# Neural-network predictions for possibly hypothetical materials (not simulated directly)

Calculations on In2TiHf3C2 [P3m1] with ML-r2SCAN yield a modulus of elasticity in shear of 102 GPa. Calculations on BaLu2O4 [P42/ncm] with ML-r2SCAN yield a modulus of elasticity in shear of 62 GPa. Calculations on Sc6Mg2GeAs2Se16 [I-42m] with ML-r2SCAN+rVV10 yield a modulus of elasticity in shear of 20.5 GPa. With ML-r2SCAN, we obtain for ZnAu2Ni [P4/mmm] a modulus of elasticity in shear of 48.3 GPa. With ML-r2SCAN+U, we obtain for NiSr4O6 [Pnma] a modulus of elasticity in shear of 55 GPa. Calculations on MgBaO2 [P3121] with ML-r2SCAN yield a modulus of elasticity in shear of 40.6 GPa. Calculations on Nb3V5CoMo [P21/m] with ML-PBEsol yield a modulus of elasticity in shear of 60 GPa. Calculations on BiAgOS [Pm] with ML-r2SCAN yield a modulus of elasticity in shear of 22.7 GPa. Calculations on AlGaSr2S5 [Cmc21] with ML-r2SCAN+rVV10 yield a modulus of elasticity in shear of 27.8 GPa. With ML-r2SCAN, we obtain for AlTa5C6 [C2/m] a modulus of elasticity in shear of 223 GPa. Calculations on SnTi2SrO6 [Fm-3m] with ML-r2SCAN yield a modulus of elasticity in shear of 98 GPa. Calculations on Zn2Pd3Sc4 [C2/m] with ML-r2SCAN yield a modulus of elasticity in shear of 34.0 GPa.